At the ML-r²SCAN+U+rVV10 level, CoV2F12 [P21] shows a magnetization of 0.149 T.

According to ML-r²SCAN+U, CuMnF6 [R-3] has a magnetization of 0.292 T.

At the ML-r2SCAN level, NiCoFe4S8 [F-43m] shows a magnetization of 0.190 T.

According to ML-r2SCAN, Gd2AlHf3N3 [R3m] has a magnetization of 0.013 T.